Crystal  Method  Remark  per-atom formation energy [eV per atom]
amorphous Al41Nb36Hf23 oxide  ML-r2SCAN+rVV10  a learned potential made the glass  -3.18
Y–Fe–H glass (51 at.% Y, 27 at.% Fe and 22 at.% H, ρ = 1.928 g/cm³)  ML-r2SCAN+rVV10  a learned potential made the glass  -0.07
Bi-B-Zr-O-N glass (cation ratio Bi:B:Zr = 71:25:4, N/(N+O) = 0.22)  ML-r2SCAN+rVV10  a learned potential made the glass  -1.45
amorphous Si51Hf25Zr24 oxide  ML-r2SCAN+rVV10  a learned potential made the glass  -3.28